Machine-learned estimates follow: all values approximate what the named method would give, and none is a calculation or measurement. Some random noise has been added.

Estimated pairwise binding energy for Ag occupying one Si site and F at an interstitial site in adjacent positions in the silicon lattice (remark: all defects neutral) (ML-estimated HSE06): about 1.15 eV.
The total complex binding energy (summed formation energies of the neutral constituents minus that of the neutral cluster) for the BeCV cluster in Si, according to ML-estimated HSE06, is about 1.8 eV.
The interfacial work of separation for Si-ended X1 oxyorthosilicate-type La2SiO5(010) coated with Ru(0001), with an amount of C equivalent to 1/3 ML at the boundary (remark: not checked against measurements), according to ML-estimated r2SCAN, is 0.5 J/m².
The trapping energy (energy released when the neutral cluster binds one more neutral interstitial) that ML-estimated HSE06 assigns to Si (Fd-3m) containing an extra S atom between lattice sites attached to the Zn4V cluster is about 4.88 eV.
The ML-estimated r2SCAN+rVV10 result for the work of separation (relaxed, with the impurity staying on whichever surface gives the lower energy) of Rh(001) on ZrSiO4(101) (zircon structure) with Cl at 9.3 atoms per nm² where the two meet (remark: this method failed a lab check: a work of adhesion's change between two substrates) is 0.58 J/m².
For the work of adhesion (energy per area to part the interface into relaxed surfaces, leaving the impurity where the energy is lower) of the interface between Ag(111) and rutile-type RuO2(110) containing 7.7e14 atoms/cm² of O (remark: this method has passed no lab check, and failed one on pairs that react), ML-estimated r2SCAN+rVV10 yields 1.76 J/m².
For one Sc atom in place of a host Si atom and an extra W atom between lattice sites side by side in Si (Fd-3m) (remark: all defects neutral), the ML-estimated HSE06 defect-defect binding energy is about 2.09 eV.
Method: ML-estimated HSE06; property: neutral-pair binding energy (positive when the pair is more stable than its separate neutral parts); structure: an interstitial Ag atom next to Nb at an interstitial site in SiGe, ordered as zinc blende (the real alloy is random); value: about 0.6 eV.
